Calculated results with some random noise added

Task: estimate the approximate DFT (r2SCAN) result for Hf-vacancy-assisted migration of Hf-site Nb in monoclinic hafnia (#14) (3- charge state).
Answer: migration energy barrier along the [0 0 1] direction 2.47 eV

Q: What does approximate hybrid DFT (HSE06) give for Cu_i diffusion in bixbyite indium(III) oxide (#206) (2+ charge state, unpaired electrons: 1)?
A: The 3D migration energy barrier E_m is 0.35 eV.

Task: estimate the approximate hybrid DFT (HSE06) result for Al_i diffusion in bulk 2H-tungsten disulfide (#194) (1+ charge state) (remark: r2SCAN's barrier changed by -0.12 eV from the smaller supercell to the larger, so it may not be converged in the cell's size).
Answer: energy barrier for migration within the (0 0 1) plane 1.82 eV

Task: estimate the approximate DFT (r2SCAN) result for O-vacancy-assisted migration of O-site N in corundum aluminum oxide (#167) (1- charge state) (remark: At the highest saddle the closed shell isn't the lowest electronic state).
Answer: 3D migration energy barrier E_m 5.03 eV

Task: estimate the approximate hybrid DFT (HSE06) result for Pd migration by the interstitial mechanism in InGaAs2 (P-4m2) (ordered zinc-blende, charge 0).
Answer: energy barrier for migration within the (0 0 1) plane 0.26 eV

Q: What does approximate hybrid DFT (HSE06) give for C_i diffusion in fluorite-type calcium fluoride (#225) (2- charge state, unpaired electrons: 2) (remark: In r2SCAN a form with the displaced host atom further from the guest, or the host further rearranged, lies up to 0.3 eV below the lowest compact form)?
A: The energy barrier for migration within the (1 1 1) plane is 0.39 eV.

Q: What does approximate hybrid DFT (HSE06) give for W_i diffusion in InP (indium phosphide) (1+ charge state, unpaired electrons: 1) (remark: The search reached its limit of time before it had tried every likely hop, so a lower path is likelier than usual; If the spin changes on the way, to 3 unpaired electrons, the barrier in r2SCAN could be as low as 0.95 eV; If the spin changes on the way, to 3 unpaired electrons, the barrier in HSE06 could be as low as 0.78 eV)?
A: The 3D migration energy barrier E_m is 1.09 eV.

Task: estimate the approximate DFT (r2SCAN) result for Fe_i diffusion in bixbyite yttria (#206) (3+ charge state, unpaired electrons: 5).
Answer: 3D migration energy barrier E_m 1.55 eV